# Approximate values from a learned model for materials that may not exist

Calculations on Ca₂Lu₄CrPtO₁₁ (P-1) with ML-r2SCAN+U yield a compression modulus of 144 GPa.
Calculations on AlP₀.₁₂₅As₀.₈₇₅/AlAs on a (001) In₀.₂₅Al₀.₇₅As substrate with ML-HSE06 + spin-orbit coupling (remark: this method failed a lab check) yield a ΔE_c (AlAs relative to AlAs₀.₈₇₅P₀.₁₂₅) of 0.07 eV.
With ML-r2SCAN+rVV10, we obtain for La₂In₃Te₄As₂ (R3) (remark: without LO-TO splitting) a highest Γ-point phonon frequency of 194 cm-1.
With ML-DFT (r2SCAN), we obtain for AuZr/a-Al₂O₃, with 4.5 interfacial O atoms per nm² (remark: a learned potential made the glass) an unrelaxed work of separation of 3.23 J m-2.
With ML-DFT (r2SCAN), we obtain for the neutral germanium vacancy (V(Ge)) in Cu₄Au₄Ge (I4/mmm) (Ge-rich) a defect formation energy of 0.20 eV.
With ML-hybrid DFT (HSE06), we obtain for Ca₄Mg₂Zn₂Ni₃H₂₂ (P-1) an ε_∞ of 4.68.
With ML-DFT (r2SCAN), we obtain for the (001) surface of Na2LiTaNb2O6 (Cmcm) an ionization energy of 1.71 eV.
Calculations on MnCo₃H (I4mm) with ML-DFT (r2SCAN) yield an enthalpy of formation of 0.00 eV/atom.